Q: What does ML-r²SCAN+U give for CaMnAsO6 (space group P-31c)?
A: The bare plasma frequency ωpl is 0.90 eV.

Task: estimate the ML-r²SCAN result for Ti3Mn9GeB3 (space group I4/m).
Answer: bare plasma frequency ωpl 2.15 eV

Task: estimate the ML-r²SCAN result for Co4Cu2PtRh (space group P212121).
Answer: bare plasma frequency ωpl 4.54 eV

Q: What does ML-r²SCAN give for Pd4Au5Ca (space group P4/mmm)?
A: The bare plasma frequency ωpl is 4.91 eV.

Task: estimate the ML-r²SCAN+rVV10 result for La4Bi2Ge (space group I4/mmm).
Answer: bare plasma frequency ωpl 2.33 eV

Task: estimate the ML-r²SCAN result for La4Ti4BiSe4 (space group I212121).
Answer: bare plasma frequency ωpl 1.66 eV

Task: estimate the ML-r²SCAN result for MgAg3Zn4 (space group Immm).
Answer: bare plasma frequency ωpl 7.85 eV

Q: What does ML-r²SCAN give for Y3RuPt2 (space group P4/mmm)?
A: The bare plasma frequency ωpl is 5.06 eV.

Task: estimate the ML-r²SCAN result for BaCuAs2 (space group Fmm2).
Answer: bare plasma frequency ωpl 3.40 eV

Task: estimate the ML-r²SCAN result for P4Ag (space group I4/m).
Answer: bare plasma frequency ωpl 3.27 eV

Task: estimate the ML-r²SCAN result for MgSRh2 (space group P4/mmm).
Answer: bare plasma frequency ωpl 4.81 eV

Task: estimate the ML-r²SCAN result for Ba5La (space group P4/mmm).
Answer: bare plasma frequency ωpl 1.63 eV